The following values are all machine-learning estimates of the named functional's results, rather than calculations or measurements. Some random noise has been added.

Modelling a substitutional Si impurity at the Ti site neighboring interstitial Cl (Si_Ti–Cl_i) in anatase (titania) with surrogate hybrid DFT (HSE06), one finds that the binding energy (neutral pair from neutral constituents, positive means attraction) is 0.03 eV.
Applied to the (Sb_O + Au_i) complex in wurtzite BeO, surrogate hybrid DFT (HSE06) gives the association energy (positive means attraction) for neutral pair from neutral constituents as -0.1 eV.
The surrogate hybrid DFT (HSE06) binding energy (positive if they attract) (between neutral defects) for a vacancy–La defect pair (V$_\text{O}$–La$_\text{Si}$) in Si$_2$N$_2$O (Cmc2$_1$) is 4.45 eV.
The surrogate hybrid DFT (HSE06) pairing energy (isolated defects minus complex) for neutral pair from neutral constituents for the Re_W-Sb_S complex in tungstenite (tungsten(IV) sulfide) (P6_3/mmc, #194) is about 0.5 eV.
Based on surrogate hybrid DFT (HSE06), the binding energy (positive if they attract) (between neutral defects) for the Hf$_{\mathrm{i}}$–Sb$_{\mathrm{O}}$ complex in wurtzite beryllium oxide is estimated at 5.3 eV.
